Rough figures, taken from calculations and perturbed at random.

The predicted monovacancy formation energy for diffusion of the Mo_Ti-V_Ti complex in hcp titanium (P6₃/mmc, hexagonal), using approximate r2SCAN, is about 2.18 eV.
The table lists the approximate r2SCAN monovacancy formation energy for diffusion of the Si_Ti-V_Ti complex in hcp titanium (P6₃/mmc, hexagonal) as 2.01 eV.
In approximate r2SCAN, the monovacancy formation energy associated with diffusion of the Ga_Nb-V_Nb complex in columbium is 2.28 eV.
Within the approximate r2SCAN approximation, the monovacancy formation energy for diffusion of the Mo_Pt-V_Pt complex in platinum takes the value 0.44 eV.
Q: What is the approximate r2SCAN monovacancy formation energy for diffusion of the Zr_Ta-V_Ta complex in bcc elemental tantalum (Im3̄m, cubic)? A: 2.76 eV.
Going by approximate r2SCAN, the monovacancy formation energy for diffusion of the Mg_Ti-V_Ti complex in hcp titanium (P6₃/mmc, hexagonal) should be about 2.13 eV.
Approximate r2SCAN puts the monovacancy formation energy for Nb migration by the vacancy mechanism in Al (Fm-3m, fcc, on Al's site, paired with a vacancy of Al) at about 0.8 eV.
At the approximate r2SCAN level, the monovacancy formation energy for Mn migration by the vacancy mechanism in Pt (Fm-3m, fcc, on Pt's site, paired with a vacancy of Pt) (remark: In r2SCAN the guest polarises the host, so that the supercell has 16 Bohr magnetons at the lowest form, and 8 at the saddle) is 0.82 eV.
This section concerns diffusion of the In_Nb-V_Nb complex in columbium, whose monovacancy formation energy in approximate r2SCAN is about 3.04 eV.
For diffusion of the Ru_Au-V_Au complex in gold, approximate r2SCAN gives the monovacancy formation energy as about 0.7 eV.
We consider diffusion of the W_Ni-V_Ni complex in nickel, for which the approximate r2SCAN monovacancy formation energy is about 1.5 eV.
Here the monovacancy formation energy for diffusion of the Ni_Au-V_Au complex in gold (remark: 2 of the search's elastic bands or relaxations gave no result, which could hide a lower path) is given by approximate r2SCAN as about 0.81 eV.
The short answer is that the approximate r2SCAN monovacancy formation energy for diffusion of the Ti_W-V_W complex in wolfram is about 4.05 eV.
The approximate r2SCAN monovacancy formation energy for diffusion of the Cr_Ru-V_Ru complex in elemental ruthenium is 2.70 eV.
Using approximate r2SCAN, we find that the monovacancy formation energy for vacancy-mediated vanadium diffusion on the Au sublattice in gold is 0.23 eV.
The entry for diffusion of the Zr_Ru-V_Ru complex in elemental ruthenium records the approximate r2SCAN monovacancy formation energy as about 2.73 eV.
Modelling diffusion of the Cu_Ta-V_Ta complex in bcc elemental tantalum (Im3̄m, cubic) with approximate r2SCAN, one finds that the monovacancy formation energy is 3.07 eV.
